MoO(WO4) (P4/n)
functional: ML-r2SCAN+U+rVV10, with HSE06's ε∞
static dielectric constant: 11.6

TaNbCrGaHg4O12 (P-1)
functional: ML-r2SCAN+U and HSE06
static dielectric constant: 34.0

ThSn₂O₆ (C2/m)
functional: ML-PBE0
static dielectric constant: 13.5

SrMg₂₄Zn₇S₃₂ (P4̄3m)
functional: ML-r2SCANh
static dielectric constant: 6.8

Ni₂HfO₄ (P2/c)
functional: ML-r2SCAN+U and HSE06
static dielectric constant: 12.6

Cs4SnP10 (R3m)
functional: ML-r2SCAN
static dielectric constant: 7.9

Be₂GeTe₄ (R3̄)
functional: ML-HSE06
static dielectric constant: 10.1

SrCr2O4 (Pmmn)
functional: ML-r2SCAN+U and HSE06
static dielectric constant: 9.4

C₂H₂F₃KO₄S (P2₁/c)
functional: ML-r2SCAN
static dielectric constant: 4.02

MnSb₃(PO₄)₆ (P1)
functional: ML-r2SCAN+U, with HSE06's ε∞
static dielectric constant: 6.7

BaAu₂SnS₄ (C222₁)
functional: ML-r2SCAN and r2SCAN+rVV10
static dielectric constant: 12.0

MgPo (magnesium polonide) (F4̄3m)
functional: ML-r2SCAN
static dielectric constant: 8.7